Estimates, from a fitted model

For each compound: ML-estimated band gap energy [electron volts]; ML-estimated polycrystalline bulk modulus [GPa]
In₂PbSe₆Si, 1.79 32.4
magnesium iron oxide Mg₀.₇Fe₂.₃O₄, 2.03 190
beryllium zinc oxide Be₀.₁₈Zn₀.₈₂O, 3.81 151
Ag₂SeI₆, 1.27 17.5
KCe0.9Nd0.1S2, 2.46 42.6
orthorhombic gadolinium scandium selenide Gd₁.₄₃Sc₀.₅₇Se₃ [Cmcm], 1.08 70
monoclinic SnHg₃Te₂I₆ [P2₁/c], 1.81 16.7
Gd₃Mg₀.₅S₆.₇Se₀.₃Si, 2.74 71
calcium nickel oxide Ca₁.₆₁Ni₀.₃₉O, 1.26 68
BaGeTe3, 0.61 23.9
hexagonal titanium bismuth oxide Ti₃Bi₂O₉ [P6₃/m], 3.00 105
Ba₂MgMo₀.₀₄W₀.₉₆O₆, 3.39 136
Rb₂Mo₃Te₃O₁₆, 3.17 40.9
gallium aluminum phosphide Ga₂AlP₃, 2.36 87
Tl2TeSe3 [Pnma], 1.11 21.7
Sr4Mg2Se3I6O9, 3.94 36.1